Estimates, from a fitted model

Columns: ML-estimated energy of formation [eV per atom]; ML-estimated volume per atom [Å³]; ML-estimated modulus of elasticity [GPa]; ML-estimated Debye temperature [kelvin]; ML-estimated room-temperature thermal conductivity [W m⁻¹ K⁻¹]
Ag6C3S11Zn2 | -0.21 21 30 189 0.408
Gd2Ru17 | -0.02 15.2 290 373 21.0
Li16.42Te3Si (Cmcm) | -0.60 18.9 39 337 8.4
Ba3Ir2O7 | -2.07 15.3 120 300 2.26
O6SW | -1.73 13.9 68 308 4.27
Co2W | -0.02 12.1 340 438 19.1
MnPbPd2 | -0.41 16.9 70 177 20.6
As6HgK4 (P4nc, tetragonal) | -0.43 31 29 185 0.71